Predictions of a model fitted to DFT for known or invented materials (not calculations).

amorphous Nb2O5-TiO2 (molar ratio 73.9:26.1) / ML-r²SCAN with HSE06's shift (remark: a learned potential made the glass; this method failed a lab check) / estimated optical band gap (Tauc) 4.12 eV
CdS (000-1)–Sc3CoC4 interface / ML-r²SCAN with HSE06 band edges (remark: this method failed a lab check) / Schottky barrier Φn 0.15 eV